# Predictions of a model fitted to DFT for materials that may not exist

ML-r²SCAN predicts that SrAgZn2In [Imm2] has a ħω_p (max) of 6.19 eV.